Estimated by a model fitted to DFT

Ca(111) on Ti-ended PbTiO3(100) (tetragonal perovskite structure) by ML-estimated r2SCAN+rVV10 (remark: this method failed a lab check: a work of adhesion's change between two substrates) -> interface separation energy 2.34 J/m^2
cubic LaZn(100)/orthorhombic SrIn2O4(001) by ML-estimated r2SCAN+rVV10 (remark: this method failed a lab check: work of separation) -> work of separation per unit area 2.24 J/m^2
cubic MgTe2(100)/tetragonal KAlF4(001) by ML-estimated r2SCAN+rVV10 -> work of separation per unit area 0.17 J/m^2
cubic CuAu3(110)/cubic NbIr3(111) by ML-estimated r2SCAN+rVV10 -> work of separation per unit area 3.34 J/m^2